Surrogate-model predictions for real and hypothetical materials (not first-principles results)

crystal	space group	functional	separation between the lowest conduction band and the next one of the same spin [eV]
Ti2Pu2O7	#43	ML-r2SCAN+U	0.0
Eu5CaCl8	#1	ML-r2SCAN+U	0.3
YMg2Sc3V2O12	#1	ML-r2SCAN+U	0.0
Ca2Mn4BiAu2Se4O20	#143	ML-r2SCAN+U	0.2
CsNiGeAt5	I-42d	ML-r2SCAN+rVV10	0.1
Tl3Cr4FeMo4O24	#149	ML-r2SCAN+U	0.0
KNp2SbS8	#8	ML-r2SCAN+rVV10	0.1
CaCuF4	#14	ML-DFT (r2SCAN)	0.0
MgV5O12	C2	ML-r2SCAN+U	0.0
Li15In6Ga5Fe4Te30	#122	ML-DFT (r2SCAN)	0.0
ZnSn2CrF6	#139	ML-r2SCAN+U	0.8
Y3CoGaS7	#65	ML-DFT (r2SCAN)	0.3
TlPu(SeO3)2	C2/c	ML-DFT (r2SCAN)	0.0
FrNiAg3Br4F2	Cmc21	ML-r2SCAN+U	0.1
Ac2CrO2Se2	P-1	ML-DFT (r2SCAN)	0.5
NiVF5	C2/c	ML-r2SCAN+U	0.4
Ca2Ta3Mn5F30	#41	ML-r2SCAN+U	0.0
MnZnFe2Cl10	#12	ML-r2SCAN+U+rVV10	0.0
Sr2Ca4Y3Np3O18	#146	ML-DFT (r2SCAN)	0.0
Ba2Ni(BO3)2	#166	ML-r2SCAN+U	0.1
AgPuBr6	R-3	ML-r2SCAN+rVV10	0.0
K2ZrNpN4	#10	ML-DFT (r2SCAN)	0.1
Ba4GdZn3O12	Cm	ML-r2SCAN+U	0.9
CaMn(InO3)2	R-3	ML-r2SCAN+U	0.1
Be2Fe3V(PO4)6	#1	ML-r2SCAN+U	0.0
Ag2Mn3(As2O7)2	#2	ML-r2SCAN+U	1.6
Ca2SrIrO6	#12	ML-DFT (r2SCAN)	0.3
rubidium cobalt fluoride	#63	ML-r2SCAN+U	0.0
BiCu2PO6	#2	ML-DFT (r2SCAN)	0.0
MgMn4O8	P-1	ML-r2SCAN+U	0.3
SrLaNiGaO5	Cc	ML-DFT (r2SCAN)	0.4
ZnMnIn4Se8	#81	ML-r2SCAN+rVV10	0.8